At the ML-HSE06 + SOC level, the Cd0.625Mg0.375S0.75Te0.25/GaSb interface, (001) orientation, at the in-plane lattice constant of InAs (remark: this method failed a lab check) shows an electron barrier from the first layer into the second of 0.3 eV. At the ML-HSE06 + SOC level, the GaSb/Ga0.3125Al0.6875As0.875P0.125 interface, (001) orientation, at the in-plane lattice constant of In0.5Ga0.5P (remark: this method failed a lab check) shows an electron barrier from the first layer into the second of 0.0 eV. According to ML-HSE06 + SOC, the AlSb0.5625P0.4375/Ga0.1875In0.8125P interface, (001) orientation, at the in-plane lattice constant of GaP (remark: this method failed a lab check) has an electron barrier from the first layer into the second of 0.3 eV. According to ML-HSE06 + SOC, the InP/GaSb0.8125P0.1875 interface, (110) orientation, at the in-plane lattice constant of InAs0.625Sb0.375 (remark: this method failed a lab check) has an electron barrier from the first layer into the second of 0.3 eV. At the ML-HSE06 + SOC level, AlP/In0.1875Ga0.8125As on Al0.375Ga0.625P(001) (remark: this method failed a lab check) shows an electron barrier from the first layer into the second of 0.3 eV. According to ML-HSE06 + SOC, the Ga0.125Al0.875Sb/AlSb0.75As0.25 interface, (110) orientation, at the in-plane lattice constant of GaP0.125Sb0.875 (remark: this method failed a lab check) has an electron barrier from the first layer into the second of 0.0 eV. According to ML-HSE06 + SOC, GaN/In0.125Al0.8125Ga0.0625N on Al0.1875Ga0.8125N(0001) (remark: this method failed a lab check) has an electron barrier from the first layer into the second of 0.6 eV. At the ML-HSE06 + SOC level, In0.75Ga0.25As0.4375P0.1875Sb0.375/Al0.875Ga0.125As on GaSb(001) (remark: this method failed a lab check) shows an electron barrier from the first layer into the second of 0.5 eV. At the ML-HSE06 + SOC level, the Ga0.125Al0.875As/In0.5Ga0.5As0.875Sb0.125 interface, (001) orientation, at the in-plane lattice constant of Hg0.6875Zn0.3125Se (remark: this method failed a lab check) shows an electron barrier from the first layer into the second of -0.7 eV. At the ML-HSE06 + SOC level, the Ga0.375Al0.625As/AlP0.25As0.75 interface, (110) orientation, at the in-plane lattice constant of ZnSe0.75Te0.25 (remark: this method failed a lab check) shows an electron barrier from the first layer into the second of -0.2 eV. At the ML-HSE06 + SOC level, the AlSb0.0625As0.9375/Al0.125Ga0.875P0.8125Sb0.1875 interface, (110) orientation, at the in-plane lattice constant of GaAs (remark: this method failed a lab check) shows an electron barrier from the first layer into the second of 0.2 eV. According to ML-HSE06 + SOC, Al0.625Ga0.375N/In0.375Al0.625N on Al0.8125Ga0.1875N(0001) (remark: this method failed a lab check) has an electron barrier from the first layer into the second of -1.3 eV.